Output of a DFT surrogate for known or invented materials (not calculations)

[ML-r2SCAN+rVV10] CdBi (P4/nmm, #129), interchange of one Bi atom and one Cd atom, charge: 0: energy to exchange two nearby atoms = 1.10 eV
[ML-r²SCAN] K4BeO3 (P-1, #2): electron effective mass = 0.51 m_e
[ML-r²SCAN] MgTiMoO6 (P312), (0001) surface: ionization potential = 7.86 eV
[ML-r2SCAN0] Sb10Hf4O23 (P4/mmm, #123): static dielectric constant = 20.1
[ML-r2SCAN+rVV10] amorphous P74N26 oxynitride with 62% N (remark: a learned potential made the glass): formation energy = -1.25 eV/atom
[ML-r2SCAN+rVV10] VCr3CoSb3Se16 (Pm, #6): plasma frequency = 0.98 eV
[ML-r²SCAN] Nb4P3N (P6_3/mmc, #194): bulk modulus = 217 GPa
[ML-r²SCAN] SrScSiBO6 (P2_1/m, #11): shear modulus = 66 GPa